Surrogate-model predictions

formula	method	ideal work of separation [J m⁻²]
monoclinic Ni$_3$Sn$_4$(001) covered by rutile-type IrO$_2$(110)	ML-estimated r²SCAN+rVV10	2.36
cubic CuI(110) covered by orthorhombic inverse perovskite Sr$_3$SiO(100)	ML-estimated r²SCAN+rVV10	0.57
hexagonal PtSn(10$\bar{1}$1) covered by orthorhombic HfTe$_5$(010)	ML-estimated r²SCAN+rVV10	1.01
cubic ThN(111) covered by hexagonal Hf$_2$S(10$\bar{1}$0)	ML-estimated r²SCAN+rVV10	2.29